{"compound": "Mo2CoS4", "space_group": "C2/m, no. 12", "method": "ML-r2SCAN", "estimated band gap [eV]": 0.0}
{"compound": "Ni6HgO7", "space_group": "P1, no. 1", "method": "ML-r²SCAN+U", "estimated band gap [eV]": 1.1}
{"compound": "C7H13BCl3NTi", "space_group": "P21, no. 4", "method": "ML-r²SCAN+rVV10", "estimated band gap [eV]": 2.2}
{"compound": "InNaSb4", "space_group": "C2/c, no. 15", "method": "ML-r²SCAN+rVV10", "estimated band gap [eV]": 0.5}
{"compound": "BiF3", "space_group": "Fm-3m, no. 225", "method": "ML-r2SCAN", "estimated band gap [eV]": 5.0}
{"compound": "InZrF7", "space_group": "I4/mmm", "method": "ML-r²SCAN+rVV10", "estimated band gap [eV]": 6.1}
{"compound": "V2ZrO5", "space_group": "Cc, no. 9", "method": "ML-r²SCAN+U", "estimated band gap [eV]": 1.1}
{"compound": "Al11RuMg", "space_group": "C2/m, no. 12", "method": "ML-r2SCAN", "estimated band gap [eV]": 0.0}
{"compound": "Li4SiS4", "space_group": "Cmcm, no. 63", "method": "ML-r²SCAN+rVV10", "estimated band gap [eV]": 3.5}
{"compound": "TiZr2O6", "space_group": "P212121, no. 19", "method": "ML-r²SCAN+rVV10", "estimated band gap [eV]": 3.7}
{"compound": "Fe7Ti4Ge", "space_group": "R-3m, no. 166", "method": "ML-r2SCAN", "estimated band gap [eV]": 0.0}
{"compound": "TiO3H2", "space_group": "P21/c, no. 14", "method": "ML-r2SCAN", "estimated band gap [eV]": 3.3}
{"compound": "YScAg2Ge2", "space_group": "P3m1", "method": "ML-r2SCAN", "estimated band gap [eV]": 0.0}
{"compound": "Sn6CrMn2F23", "space_group": "R3, no. 146", "method": "ML-r²SCAN+U", "estimated band gap [eV]": 3.2}
{"compound": "VBiFeRh", "space_group": "Cm", "method": "ML-r2SCAN", "estimated band gap [eV]": 0.0}
{"compound": "Y8As3PS3", "space_group": "R-3m, no. 166", "method": "ML-r2SCAN", "estimated band gap [eV]": 0.0}
{"compound": "ZrHf2C3", "space_group": "P-3m1, no. 164", "method": "ML-PBEsol", "estimated band gap [eV]": 0.0}
{"compound": "Mo3Ac2B6", "space_group": "C2/c, no. 15", "method": "ML-r2SCAN", "estimated band gap [eV]": 0.0}
{"compound": "Ta6VW", "space_group": "I4/mmm", "method": "ML-r2SCAN", "estimated band gap [eV]": 0.0}
{"compound": "Ga2CdTe4", "space_group": "I-4, no. 82", "method": "ML-r²SCAN+rVV10", "estimated band gap [eV]": 1.5}
{"compound": "Re2BC", "space_group": "P-6m2", "method": "ML-r2SCAN", "estimated band gap [eV]": 0.0}
{"compound": "CoGeO4", "space_group": "Cmmm", "method": "ML-r2SCAN", "estimated band gap [eV]": 0.0}
{"compound": "HfMg2O4", "space_group": "Fd-3m, no. 227", "method": "ML-r²SCAN+U+rVV10", "estimated band gap [eV]": 5.3}
{"compound": "In14SrSe14", "space_group": "P3, no. 143", "method": "ML-r²SCAN+rVV10", "estimated band gap [eV]": 0.8}